1. Fm-3m ZrO2(111) on I4/mmm K2HgO2(001): ML-r²SCAN+rVV10 with HSE06 band edges valence offset (film less substrate) -3.72 eV
2. cubic zinc selenide (110) grown on yttrium monotelluride (110) (Fm3̄m): ML-r²SCAN+rVV10 with HSE06 band edges valence offset (film less substrate) -1.21 eV
3. cubic indium oxide (110) grown on tetragonal strontium orthotitanate (001): ML-r²SCAN+rVV10 with HSE06 band edges valence offset (film less substrate) -0.29 eV
4. cubic lead sulfide (100) grown on orthorhombic LaAsTe (100): ML-r²SCAN+rVV10 with HSE06 band edges valence offset (film less substrate) -0.61 eV
5. cubic lithium bromide (100) grown on cubic scandium nitride (100): ML-r²SCAN+rVV10 with HSE06 band edges valence offset (film less substrate) -2.42 eV
6. trigonal platinum disulfide (0001) grown on rhombohedral cadmium cyanamide (011̄2): ML-r²SCAN+rVV10 with HSE06 band edges valence offset (film less substrate) -0.19 eV
7. chalcopyrite copper indium telluride (001) grown on cubic calcium selenide (100): ML-r²SCAN+rVV10 with HSE06 band edges valence offset (film less substrate) 0.23 eV
8. trigonal CaO₂H₂ (0001) grown on rhombohedral Ba₂BiSbO₆ (011̄2): ML-r²SCAN+rVV10 with HSE06 band edges valence offset (film less substrate) -2.52 eV